{"formula": "TaNbN3", "sg": "R-3", "xc": "ML-r2SCAN", "Im ε_inter at ħω = 1.25 eV": 7}
{"formula": "ordered SbTe0.5Se2.5", "sg": "Cmcm", "case": "neutral point defect V_Te", "xc": "ML-r2SCAN+rVV10", "vacancy-induced change in total magnetic moment [Bohr magnetons]": 0.00}
{"formula": "CdGa2Se4", "sg": "I-4", "case": "Se on Ga's site", "xc": "ML-r2SCAN+rVV10 with HSE06 band edges", "remark": "further charges may be stable", "(+/0) charge transition level below the CBM [eV]": 1.4}
{"formula": "Sc2SnO5", "sg": "Pnnm", "xc": "ML-r2SCAN shifted to the HSE06 gap", "optical birefringence (λ → ∞)": 0.04}